Surrogate-model predictions

surrogate HSE06 run on θ-Al2O3, nearest-neighbor pair of Si substituting for Al and a P atom occupying an O site finished: binding energy when E_F lies at the conduction band's bottom = 0.6 eV
ML-predicted HSE06 run on monoclinic HfO2 [P21/c], Si_Hf substitutional defect as a nearest neighbour of substitutional Be on the Hf site finished: binding energy (positive if they attract) (Be_Hf(+1) + Si_Hf(+1) → Be_Hf–Si_Hf(+2)) = 1.02 eV
surrogate r2SCAN run on SiC [F-43m], hafnium migration by the interstitial mechanism, 3C, charge +2 finished: migration barrier = 1.92 eV
ML-estimated HSE06 run on monoclinic ZrO2, single Mg atom replacing Zr with an interstitial O atom as its nearest neighbour finished: binding energy of the 0 complex = 1.25 eV
ML-estimated HSE06 run on beta-Ga2O3, one Ta atom in place of a host Ga atom directly beside Mg occupying one Ga site finished: binding energy associated with Mg_Ga(0) + Ta_Ga(+2) → Mg_Ga–Ta_Ga(+2) = 0.34 eV